Estimated by a model fitted to DFT

## cubic CoSi2(111)/cubic RhSi(111) interface
ML-estimated r2SCAN+rVV10 results
interface separation energy: 3.96 J/m^2

## tetragonal Mo2N(101)/trigonal Ho2O2Se(0001) interface
ML-estimated r2SCAN+rVV10 results
remark: this method failed a lab check: work of separation
interface separation energy: 2.24 J/m^2